| Crystal | Functional | Shortest distance across the interface [Å] |
|---|---|---|
| CoAl(110)/AgCuS(010) interface | ML-r2SCAN+rVV10 | 2.22 |
| Au(111)/Sr3P2O8(0001) interface | ML-r2SCAN+rVV10 | 3.12 |
| Na2O(111)/MgSb2O6(001) interface | ML-r2SCAN+rVV10 | 1.94 |
| P(010)/RbSmSe2(10-11) interface | ML-r2SCAN+rVV10 | 3.24 |
| cubic CdS(110)/monoclinic Ga2O3(100) interface | ML-r2SCAN+rVV10 | 2.41 |
| P63/mmc Ti2AlC(0001) on Fm-3m NaI(100), fit 2 | ML-r2SCAN+rVV10 | 2.92 |
| LaSF(001)/RbSmS2(10-14) interface | ML-r2SCAN+rVV10 | 2.86 |
| tetragonal GeO2(110)/Cu3TaSe4(110) interface | ML-r2SCAN+rVV10 | 1.98 |